A fitted model's guesses for known or invented materials (not first-principles results):

compound, symmetry, method, B/G ratio
Zn4Bi6O12Se, I-43m, ML-DFT (r2SCAN), 2.50
Y8In4SiRh13, R-3m, ML-DFT (r2SCAN), 2.58
LaZn2GaGe (lanthanum zinc gallium germanide), Imm2, ML-DFT (r2SCAN), 1.83
Mg13I2, C2/m, ML-DFT (r2SCAN), 1.98
SrRhIrP2 (strontium rhodium iridium phosphide), P3221, ML-DFT (r2SCAN), 2.30
MgPt4Ga2Al, R-3m, ML-DFT (r2SCAN), 3.75
Zr6BiAsPt, P-62m, ML-DFT (r2SCAN), 2.06
MnHf2O4, I41/a, ML-r2SCAN+U, 3.05
YRhAl11 intermetallic, C2/m, ML-DFT (r2SCAN), 2.30
double perovskite Ba2HoTaO6, -, ML-DFT (r2SCAN), 1.67
ThIn4 intermetallic, Imma, ML-DFT (r2SCAN), 2.31
Sc6N3Se2S, C2/m, ML-DFT (r2SCAN), 1.42